Estimates for ideal, clean interfaces

CuAu(101) in contact with Al-ended V2AlC(0001) by ML-estimated r2SCAN+rVV10 (remark: this method has passed no lab check, and failed one on pairs that react) → separation work 3.22 J m⁻²
R-3m PtCoO2(0001) on R-3m Sb2Te2Se(0001) by ML-estimated r2SCAN+rVV10 (remark: this method failed a lab check: work of separation) → ideal work of separation (W_sep) 2.59 J m⁻²
P63/mmc Mg(10-11) on Fm-3m Ag(111) by ML-estimated r2SCAN+rVV10 → ideal work of separation (W_sep) 1.92 J m⁻²
MgSe2(110) (Pa-3)/MgF2(110) (P4_2/mnm) by ML-estimated r2SCAN+rVV10 → ideal work of separation (W_sep) 1.09 J m⁻²
MoSi2(101) (I4/mmm)/YCu5(11-21) (P6/mmm) by ML-estimated r2SCAN+rVV10 → ideal work of separation (W_sep) 3.3 J m⁻²
BaPd(010) (Cmcm)/TeO3(01-12) (R-3c) by ML-estimated r2SCAN+rVV10 (remark: this method failed a lab check: work of separation) → ideal work of separation (W_sep) 3.39 J m⁻²
TiRu(100) (Pm-3m)/ScNiBi(110) (F-43m) by ML-estimated r2SCAN+rVV10 (remark: this method failed a lab check: work of separation) → ideal work of separation (W_sep) 3.08 J m⁻²
I4/mcm W2B(101) on P-3m1 CaMg2Sb2(10-11) by ML-estimated r2SCAN+rVV10 (remark: this method failed a lab check: work of separation) → ideal work of separation (W_sep) 2.07 J m⁻²
Li(100) (Im-3m)/ScAl3(110) (Pm-3m) by ML-estimated r2SCAN+rVV10 → ideal work of separation (W_sep) 1.67 J m⁻²
ZrSi2(021) (Cmcm)/C(0001) (P6_3/mmc) by ML-estimated r2SCAN+rVV10 → ideal work of separation (W_sep) 0.35 J m⁻²
Ce(001) in contact with W2B(101) by ML-estimated r2SCAN+rVV10 (remark: this method has passed no lab check, and failed one on pairs that react) → separation work 3.88 J m⁻²
Fe3O4(100) (Fd-3m)/YPd3(110) (Pm-3m) by ML-estimated r2SCAN+rVV10 → ideal work of separation (W_sep) 2.34 J m⁻²
NbIr(101) (P4/mmm)/RbBr(100) (Fm-3m) by ML-estimated r2SCAN+rVV10 (remark: this method failed a lab check: work of separation) → ideal work of separation (W_sep) 0.75 J m⁻²
Pd2B(110) (Pnnm)/BiO2(111) (C2/c) by ML-estimated r2SCAN+rVV10 (remark: this method failed a lab check: work of separation) → ideal work of separation (W_sep) 1.86 J m⁻²
Nb3Au(111) (Pm-3n)/TiGa3(112) (I4/mmm) by ML-estimated r2SCAN+rVV10 → ideal work of separation (W_sep) 3.37 J m⁻²
OsP2(101) (Pnnm)/K2MgH4(001) (I4/mmm) by ML-estimated r2SCAN+rVV10 → ideal work of separation (W_sep) 0.61 J m⁻²